Machine-learning estimates for known or invented materials (not simulated directly):

[ML-r2SCAN on a learned potential's paths] TiB (Pnma), B migration by the vacancy mechanism, path: the easiest: diffusion barrier = 1.8 eV
[ML-r2SCAN] CuZrAuIn (Amm2): plasma frequency = 3.6 eV
[ML-r2SCAN+D3] amorphous GaGeAsS (atomic ratio Ga:Ge:As:S = 16:40:4:40) (remark: a learned potential made the glass): energy of formation (E_form) = -0.2 eV per atom
[ML-r2SCAN with HSE06 band edges] spinel cadmium thioindate, F_{S}, Δμ at the growth limit of lowest defect ΔH_f (remark: further charges may be stable): formation energy ΔE_f with the Fermi level at the center of the bandgap = -0.1 eV